ML-DFT (r2SCAN) gives Sc<sub>2</sub>Ag<sub>4</sub>SnGe (space group No. 47) a bulk modulus of 91 GPa.

ML-DFT (r2SCAN) predicts that Zn<sub>2</sub>CoNi<sub>7</sub>IrO<sub>3</sub> (space group No. 11) has a bulk modulus of 183 GPa.